A fitted model's guesses for known or invented materials (not simulated directly):

With ML-r2SCAN+rVV10, we obtain for the Ni(001)–NiSi2(111) interface (remark: this method failed a lab check) an interfacial cleavage energy of 4.0 J/m2.